Note: every value here is a machine-learned estimate of the named method's result; none was calculated or measured. Some random noise has been added.

The estimated HSE result for the pairing energy (neutral defects, isolated defects minus complex) of a defect pair of Bi replacing O and Se replacing O (Bi_{O}–Se_{O}) in rutile germanium dioxide (P4_2/mnm) is 0.23 eV.
Note on a defect pair of barium incorporated on the germanium sublattice and an interstitial silver atom in zinc-blende Si0.5Ge0.5 (#216, an ordered alloy): pairing energy for neutral pair from neutral constituents (energy released on pairing) with estimated HSE is 2.7 eV.
With the estimated r2SCAN+rVV10 functional, the work of separation (relaxed separated slabs minus the joined interface, per unit area, with the impurity on its preferred side) for Pt(001) on PdCoO2(01-12) with an amount of chromium equivalent to 1/3 ML trapped beneath the film (remark: this method has passed no lab check, and failed one on pairs that react) works out to 2.59 J/m^2.
[estimated r²SCAN] The best-site segregation energy (interface minus semiconductor interior) for the ZrC/Ge(110) interface with the Ga_Ge substitutional defect (remark: an idealized interface) is -0.7 eV.
